| formula | space group | case | method | ionization potential (IP) [eV] |
|---|---|---|---|---|
| (111) orthorhombic LiNbIn<sub>7</sub>GaO<sub>15</sub> surface | No. 64 | from the bulk band edges | ML-r²SCAN | 6.8 |
| (110) orthorhombic NaBeAl<sub>3</sub>O<sub>6</sub> surface | No. 33 | from the bulk band edges | ML-HSE06 | 7.9 |
| (112) tetragonal Cu<sub>2</sub>CdF<sub>8</sub> surface | No. 97 | from the bulk band edges | ML-HSE06 | 10.9 |
| (100) monoclinic Ca<sub>2</sub>Mn<sub>2</sub>SnO<sub>8</sub> surface | No. 12 | from the bulk band edges | ML-r2SCAN+U | 3.5 |
| LiFeO2 | R-3m | (01-12) surface, from the bulk band edges | ML-r2SCAN+U | 5.8 |
| MgHg3Te4 | Pmn21 | (010) surface, from the bulk band edges | ML-HSE06 | 5.6 |
| (100) monoclinic SrGe(TaO<sub>4</sub>)<sub>2</sub> surface | No. 12 | from the bulk band edges | ML-r²SCAN | 7.9 |
| CaSeO3 | R3c | (10-10) surface, from the bulk band edges | ML-HSE06 | 7.0 |